BaV(PO4)2 (C2/m, monoclinic) | ML-r2SCAN | bandwidth of the spin-wave dispersion 13.6 meV
Rb2VCl6 (Pnnm) | ML-r2SCAN | bandwidth of the spin-wave dispersion 9.8 meV